Surrogate-model predictions

* wurtzite beryllium oxide (P6_3mc), Au_i migration, charge state -1: ML-estimated HSE06 hybrid DFT migration barrier 1.14 eV
* monoclinic hafnium oxide (P2_1/c), vacancy-indium pair (VHf–InHf): ML-estimated HSE06 hybrid DFT (remark: shallow levels aren't counted) (0/-) acceptor level above the valence band 1.14 eV
* monoclinic ZrO2 (P21/c), F on O's site next to Zr on O's site: ML-predicted HSE06 hybrid DFT association energy for F_O^{•} + Zr_O^{•} → (F_O-Zr_O)^{••} (positive if bound) 0.22 eV
* cubic scandium oxide (Ia-3), vacancy-manganese pair (VSc–MnSc): ML-estimated HSE06 hybrid DFT (remark: shallow levels aren't counted) (4-/5-) transition level below the conduction band 0.21 eV